Mn₄(TeO₄)(PO₄)₃ (Cm, no. 8) / ML-vdW-DF-cx / lead of parallel spins over the best other order: -10 meV per magnetic atom
Ti16Ag6Ir3Rh3 (Cmme) / ML-r2SCAN+rVV10 / lead of parallel spins over the best other order: -3 meV per magnetic atom